| crystal | space group | functional | shear elastic modulus [GPa] |
|---|---|---|---|
| MnAs8Se14O4 | Cm | ML-r2SCAN+U | 10.6 |
| NaBiTeSe | R-3m | ML-r2SCAN+rVV10 | 21.8 |
| Tb$_{8}$NiPS$_{11}$ | R-3m | ML-r2SCAN meta-GGA | 33.9 |
| Ti$_{3}$Co$_{3}$Hg$_{4}$C$_{4}$ | P1 | ML-r2SCAN meta-GGA | 50 |
| La$_{2}$B | P4/nmm | ML-r2SCAN+rVV10 | 19.6 |
| V$_{2}$W$_{2}$N$_{3}$ | P-3m1 | ML-r2SCAN meta-GGA | 205 |
| BaSrSi$_{4}$B$_{9}$ | P6$_{3}$/m | ML-r2SCAN meta-GGA | 95 |
| tetragonal ordered Ca$_{0.5}$Ba$_{0.5}$O | I-42d | ML-r2SCAN meta-GGA | 16.5 |
| trigonal CuNi$_{2}$B$_{2}$ | #164 | ML-r2SCAN meta-GGA | 70 |
| BaRhSi$_{3}$ | I4mm | ML-r2SCAN meta-GGA | 50 |
| Hf$_{4}$Zn$_{6}$GaNi | P3m1 | ML-r2SCAN meta-GGA | 74 |
| Zr$_{3}$PdGe$_{8}$ | R3m | ML-r2SCAN meta-GGA | 56 |
| Mn$_{2}$CoNi$_{2}$Pt | P4/mmm | ML-r2SCAN meta-GGA | 90 |
| ScTl(BO$_{3}$)$_{2}$ | R-3 | ML-r2SCAN meta-GGA | 67 |
| GaCuBPd$_{3}$ | P-4m2 | ML-r2SCAN meta-GGA | 46.0 |
| ThTl$_{2}$Sb | P4/nmm | ML-r2SCAN+rVV10 | 23.1 |
| HfPtO$_{4}$ | I-4m2 | ML-r2SCAN meta-GGA | 55 |
| Mo$_{7}$As$_{2}$S$_{2}$ | Imm2 | ML-r2SCAN meta-GGA | 84 |
| langbeinite-type Rb$_{2}$Ca$_{2}$Be$_{3}$F$_{12}$ | - | ML-r2SCAN meta-GGA | 19.5 |
| Li$_{6}$BeI$_{8}$ | Fm-3m | ML-r2SCAN meta-GGA | 10.8 |
| Y$_{24}$Al$_{7}$ReO$_{48}$ | P1 | ML-r2SCAN meta-GGA | 69 |
| Ti$_{4}$LaPt | C2/m | ML-r2SCAN meta-GGA | 43.7 |
| TaZr$_{8}$ | I4/mmm | ML-r2SCAN meta-GGA | 26.0 |
| La2RuBa3As4 | P-4m2 | ML-r2SCAN meta-GGA | 22.9 |
| Eu$_{4}$C$_{3}$N | Fmm2 | ML-r2SCAN meta-GGA | 30.7 |
| Co$_{2}$SeS$_{3}$ | P2$_{1}$2$_{1}$2$_{1}$ | ML-r2SCAN meta-GGA | 65 |
| Rb$_{3}$Ca$_{3}$Co$_{8}$Si$_{3}$Sn$_{6}$ | Pmmm | ML-r2SCAN meta-GGA | 20.8 |
| orthorhombic RbLi3Hg2O4 | C222, orthorhombic | ML-r2SCAN meta-GGA | 17.4 |
| Sc$_{3}$P$_{2}$Te | P6$_{3}$/mmc | ML-r2SCAN+rVV10 | 65 |
| CaTeSe$_{2}$ | R-3m | ML-r2SCAN+rVV10 | 18.3 |
| Sb$_{3}$SeBr$_{4}$Cl$_{3}$ | P3m1 | ML-r2SCAN+rVV10 | 7.5 |
| Sr$_{2}$MgAlN$_{3}$ | C2/c | ML-r2SCAN+rVV10 | 55 |